Machine-learning estimates, not calculations

When Cr(i) migration in zinc-blende ZnTe (q=+1) is calculated with ML-predicted HSE06, the migration barrier is 0.59 eV. When vacancy-assisted diffusion of substitutional titanium on gallium sites in zinc-blende GaSb (q=+1) is calculated with estimated r²SCAN, the migration barrier is 1.81 eV. We ran ML-predicted r²SCAN on Mn(i) migration in 3C-SiC (q=+3) and found that its migration barrier is 3.19 eV. We ran surrogate r²SCAN on vacancy-assisted diffusion of substitutional yttrium on zinc sites in wurtzite ZnO (q=-1) and found that its migration barrier is 1.28 eV. When Si(i) migration in ordered zinc-blende In0.5Ga0.5As (q=0) is calculated with estimated r²SCAN, the migration barrier is 0.6 eV. We ran ML-predicted r²SCAN on vacancy-assisted diffusion of substitutional carbon on nitrogen sites in orthorhombic Si2N2O (q=+2) and found that its migration barrier is 3.67 eV. When vacancy-assisted diffusion of substitutional cadmium on tin sites in rutile SnO2 (q=-6) is calculated with estimated r²SCAN, the migration barrier is 2.1 eV. We ran ML-r²SCAN on In(i) migration in rutile GeO2 (q=+3) and found that its migration barrier is 0.68 eV. When N(i) migration in rock-salt MgO (q=-3) is calculated with surrogate r²SCAN, the migration barrier is 2 eV. When Sn migration by the vacancy mechanism in Nb (Im-3m) (bcc, on Nb's site, paired with a vacancy of Nb) is calculated with estimated r²SCAN, the migration barrier is 1.09 eV. We ran ML-estimated r²SCAN on vacancy-assisted diffusion of substitutional iron on beryllium sites in wurtzite BeO (q=-3) and found that its migration barrier is 2.14 eV. We ran ML-predicted r²SCAN on Fe(i) migration in rhombohedral LiTaO3 (q=+2) and found that its migration barrier is 1.61 eV. We ran ML-estimated r²SCAN on Co(i) migration in rutile TiO2 (q=+2) and found that its migration barrier is 0.9 eV. We ran ML-estimated HSE06 on Sn(i) migration in hexagonal La2O3 (q=+2) and found that its migration barrier is 1.18 eV. We ran ML-r²SCAN on Nb(i) migration in zinc-blende ZnSe (q=+2) and found that its migration barrier is 1.12 eV. When Lu migration by the interstitial mechanism in ZrO2 (P21/c) (monoclinic, charge +3) is calculated with surrogate r²SCAN, the migration barrier is 2.11 eV.